## SrLa2YFe (space group P4/mmm), (100) surface
ML-DFT-r2SCAN results
surface energy γ: 0.7 J/m2

## cubic CoSrPr4 (space group F-43m)
ML-DFT-r2SCAN results
modulus of elasticity in shear: 14 GPa